To the reader: each result here is what a machine-learned model estimates the named functional would give, not a calculation or measurement. Some random noise has been added.

In the estimated HSE06 description of interstitial Al bound to a complex of one vacancy and one Si on adjoining lattice sites in germanium (remark: all defects neutral), the incremental interstitial binding energy is about 5.7 eV.
Within estimated r2SCAN+rVV10, the interfacial work of separation for the CuPd(110)/SiO2(111) (α-cristobalite structure) interface after the addition of N at 7.6 atoms per nm² (remark: this method failed a lab check: a work of adhesion's change between two substrates) comes to about 0.9 J/m².
Method: estimated r2SCAN; property: interfacial segregation energy; structure: B on the Si sublattice placed at the amorphous Y2O3-on-Si(001) interface (remark: an idealized interface; a learned potential made the glass); value: -0.5 eV.
With the estimated r2SCAN+rVV10 functional, the relaxed work of adhesion for B-ended aluminium diboride-type HfB2(0001) covered first with an amount of N equivalent to 0.44 ML and then with Al3Sc(111) (remark: this method has passed no lab check, and failed one on pairs that react) works out to 2.3 J/m2.
In this work, the segregation energy for a substitutional As atom at the plane of contact between amorphous La2O3 and Ge(001) (remark: an idealized interface; a learned potential made the glass) at the estimated r2SCAN level is -0.82 eV.
At the estimated HSE06 level, the defect-pair binding energy for a complex of an interstitial Ru atom and an interstitial B atom at nearest-neighbour separation in wurtzite GaN (remark: all defects neutral) is 2.00 eV.
With the estimated r2SCAN functional, the segregation energy for an interface between Er (hcp) and Si(001) containing interstitial Cl (remark: an idealized interface) works out to -5.6 eV.
Density functional theory with estimated HSE06 puts the neutral-state binding energy for the first-neighbour pair formed by the Al_i defect and As on the W sublattice in bulk 2H-WS2 at 2.4 eV.
System: the nearest-neighbour pair of interstitial Mn and a single Ru interstitial in Si; functional: estimated HSE06; neutral-pair binding energy (positive when the pair is more stable than its separate neutral parts): about 1.2 eV.
When TiSi2(010) (C54 structure) coated with Ru(0001), with 7.4e14 O atoms per square centimetre at the boundary (remark: this method has passed no lab check, and failed one on pairs that react) is treated with estimated r2SCAN+rVV10, the film-substrate work of separation (including relaxation, with the impurity remaining on the surface where it is more stable) is 2.3 J/m².
Question: For the nearest-neighbour pair of an extra Ta atom between lattice sites and F at an interstitial site in zinc-blende GaAs, what is the neutral binding energy (referenced to the two isolated neutral defects, positive if pairing is favoured) in estimated HSE06? Answer: 1.6 eV.
With exchange and correlation described by estimated r2SCAN, the relaxed separation work for the Sr(111)/anti-CdI2-type Ta2C(01-11) interface with C at 5.0 atoms per nm² (remark: not checked against measurements) is 2.6 J/m².
We report the estimated HSE06 neutral-pair binding energy (positive when the pair is more stable than its separate neutral parts) for the O interstitial immediately neighbouring one Fe atom in place of a host Ge atom in SiGe, ordered as zinc blende (the real alloy is random) as 0.5 eV.
Applied to Si (Fd-3m) containing an extra Zn atom between lattice sites and a substitutional Pd atom as nearest neighbours, estimated HSE06 gives the binding energy (cost of moving the two defects far apart, all species neutral) as 2.04 eV.
Result for a film of CuZn(110) on CoSi2(111) (fluorite structure) with N at an areal density of 11.3 nm^-2 at the interface (remark: not checked against measurements), estimated r2SCAN level, impurity-modified work of separation: 1.7 J/m2.
